ML-r²SCAN gives Y3Pt on amorphous SiO2 (remark: a learned potential made the glass) a unrelaxed work of separation of 3.08 J/m².

ML-r2SCAN+rVV10 with HSE06 band edges predicts that the tetragonal Zr3GeO8(001)/tetragonal HfO2(001) heterointerface, fit 3 has a valence offset (film less substrate) of 0.05 eV.

ML-r2SCAN with HSE06 band edges predicts that a Cl dopant on a S site in AlVS4 [P-1] (remark: further charges may be stable) has a transition level above valence band (+1/0) of 0.91 eV.

ML-r2SCAN+rVV10 predicts that La3B2C3 [Cmmm] has a formation energy of -0.44 eV per atom.

ML-r²SCAN gives PtIr5B4 [C2/m] a plasma frequency of 5.81 eV.

ML-r²SCAN predicts that a Sr9Sc7Sn6Pd14(11-23) slab [R3m] has a surface energy of 0.91 J/m².

ML-r2SCAN+rVV10 with HSE06 band edges predicts that an Os(0001) coating on MgSiN2(100) has an electron barrier of 3.30 eV.

ML-r2SCAN+rVV10 predicts that amorphous Si58B28Hf14 oxide (remark: a learned potential made the glass) has a Young's modulus of 56 GPa.

ML-r²SCAN predicts that SrSn4 [I4/m] has a plasma frequency of 4.97 eV.

ML-r²SCAN gives H36C30N2Cl2O5 [P21] a mean lattice thermal conductivity with one isotope of each element at 300 K by the Boltzmann equation in r2SCAN of 1.02 W/(m K).

ML-r²SCAN predicts that BaYCuS3 [Cmcm] (remark: without LO-TO splitting) has a highest zone-center phonon of 304 cm⁻¹.

ML-r2SCAN+rVV10 with HSE06 band edges predicts that P63/mmc Ru(0001) on C2/c SrAl4O7(100) (remark: this method failed a lab check) has an electron barrier of 2.00 eV.

ML-r²SCAN gives Ti2GeC [P63/mmc] a plasma frequency of 4.75 eV.

ML-HSE06 gives a Mo-on-Y antisite in yttrium molybdate [Pbcn] (remark: further charges may be stable) a transition level above valence band (+1/0) of 3.28 eV.

ML-r²SCAN gives TaBa on amorphous Al2O3 (remark: a learned potential made the glass) a unrelaxed work of separation of 2.13 J/m².

ML-r2SCAN+rVV10 gives a cubic LuRh2(111)/TiO2(100) [P42/mnm] junction (remark: this method failed a lab check) a work of separation of 2.56 J/m².

ML-HSE06 gives a trifluoroiodomethane(011) slab [Cmce] (from the bulk band edges) an ionization energy of 7.70 eV.

ML-HSE06 predicts that Cr(NH3)3Br3 [P-1] has an estimated band gap of 3.79 eV.

ML-r2SCAN+U gives NaMg12Ni4TcO18 [P4/nmm] a shear modulus of 119 GPa.

ML-HSE06 + spin-orbit coupling gives In0.0625Ga0.9375As0.875Sb0.125/Al0.875Ga0.125As0.5625P0.4375 on GaAs(001) (remark: this method failed a lab check) an electron barrier from the first layer into the second of 0.04 eV.

ML-r2SCAN+rVV10 with HSE06 band edges predicts that the TaS2/1L-ZrNCl junction (remark: this method failed a lab check) has an electron barrier of 1.51 eV.

ML-HSE06 gives a BaCaMgSbP(130) slab [Cmc21] (from the bulk band edges) an ionization energy of 3.42 eV.

ML-r2SCAN+rVV10 gives amorphous Hf76N13H11 at 2.304 g/cm³ (remark: a learned potential made the glass) a formation energy of -0.40 eV/atom.

ML-r2SCAN+rVV10 gives monolayer PtSe2 on RhTe2 a unrelaxed work of separation of 0.38 J/m².